Surrogate-model predictions

formula & functional & remark & work of separation W$_{sep}$ [J/m²] \\
\hline
Cs$_2$HgO$_2$(001) [I4/mmm] with a potassium lanthanum sulfide (10-14) [R-3m] overlayer & estimated r²SCAN+rVV10 & - & 0.53 \\
potassium tantalate (100) [Pm-3m] with an Y$_2$BiO$_2$(001) [I4/mmm] overlayer & estimated r²SCAN+rVV10 & this method failed a lab check: work of separation & 1.13 \\
yttrium orthosilicate (11-1) [C2/c] with a MgAu(111) [Pm-3m] overlayer & estimated r²SCAN+rVV10 & this method failed a lab check: work of separation & 1.4 \\
AlGaAs$_2$(001) [P-4m2] [zincblende (100)] with a Hf$_3$AlN(001) [Cmcm] overlayer & estimated r²SCAN+rVV10 & this method failed a lab check: work of separation & 2.26 \\
tungsten(100) [Pm-3n] with a hafnium nitride (100) [Fm-3m] overlayer & estimated r²SCAN+rVV10 & - & 3.53 \\
magnesium silicon arsenide (101) [I-42d] with a zinc telluride (100) [F-43m] overlayer & estimated r²SCAN+rVV10 & - & 1.06 \\
P21/c MoO2(010) on P63/mmc CuS(0001) & estimated r²SCAN+rVV10 & - & 0.76 \\
tungsten(100) [Im-3m] with a Mo$_5$Ge$_3$(100) [I4/mcm] overlayer & estimated r²SCAN+rVV10 & - & 3.83 \\
ruthenium(10-10) [P6$_3$/mmc] with a TiGa$_3$(101) [I4/mmm] overlayer & estimated r²SCAN+rVV10 & - & 4.39 \\
barium magnesium fluoride (010) [Cmc2$_1$] with a titanium monoboride (101) [Pnma] overlayer & estimated r²SCAN+rVV10 & this method failed a lab check: work of separation & 0.92 \\
Pm-3m SrHg(100) on P63/mmc Er(10-10) & estimated r²SCAN+rVV10 & - & 1.96 \\
P63/mmc PtSn(10-10) on P63/mmc Ti3AlC2(0001) & estimated r²SCAN+rVV10 & - & 3.39 \\
zinc aluminum selenide (100) [I-4] with an AlInN$_2$(100) [Pmc2$_1$] [wurtzite (11-20)] overlayer & estimated r²SCAN+rVV10 & - & 0.94 \\
In$_6$WO$_{12}$(0001) [R-3] with a TbMg(111) [Pm-3m] overlayer & estimated r²SCAN+rVV10 & this method failed a lab check: work of separation & 2.96 \\
Sr$_2$In$_2$O$_5$(100) [Ima2] with a titanium nickel tin (110) [F-43m] overlayer & estimated r²SCAN+rVV10 & - & 2.81 \\
praseodymium oxyiodide (001) [P4/nmm] with an yttrium fluorosulfide (10-10) [P6$_3$/mmc] overlayer & estimated r²SCAN+rVV10 & - & 0.18 \\
iron(110) in contact with magnesium titanate (10−14) (ilmenite type) & estimated r²SCAN+rVV10 & this method failed a lab check: a work of adhesion's change between two substrates & 1.74 \\
trinickel phosphide (101) [I-4] with a palladium(100) [Fm-3m] overlayer & estimated r²SCAN+rVV10 & - & 3.62 \\
yttrium platinum antimonide (100) [F-43m] with a barium selenide (100) [Fm-3m] overlayer & estimated r²SCAN+rVV10 & - & 1.19 \\
R-3c Ni3C(01-12) on P4/mmm TaRu(101) & estimated r²SCAN+rVV10 & - & 4.69 \\
sodium chloride (110) [Fm-3m] with a Ta$_5$B$_6$(111) [Cmmm] overlayer & estimated r²SCAN+rVV10 & this method failed a lab check: work of separation & 0.65 \\
pentamolybdenum trisilicide (101) [I4/mcm] with a magnesium(10-10) [P6$_3$/mmc] overlayer & estimated r²SCAN+rVV10 & - & 2.47 \\
aluminum(110) [Fm-3m] with a CaTi$_2$O$_4$(010) [Cmcm] overlayer & estimated r²SCAN+rVV10 & - & 1.81 \\
strontium pyroborate (100) [P2$_1$/c] with a zinc sulfide (110) [F-43m] overlayer & estimated r²SCAN+rVV10 & - & 0.68 \\